According to ML-r²SCAN+U and HSE06, monoclinic V3FeO8 (No. 8) has a high-frequency dielectric constant of 5.84. According to ML-r²SCAN+rVV10, orthorhombic BiY6As4 (No. 63) has an incompressibility of 76 GPa. According to ML-r²SCAN+rVV10 with HSE06 band edges, cubic ScAs (100) on a trigonal AgScSe2 (10-14) substrate (remark: this method failed a lab check) has a Schottky barrier Φ_n of 0.70 eV. According to ML-r2SCAN, SiTaYON glass (23.4 at.% Si, 10.4 at.% Ta, 2.2 at.% Y, 39.7 at.% O and 24.3 at.% N) (remark: a learned potential made the glass) has a formation energy E_f of -2.16 eV per atom.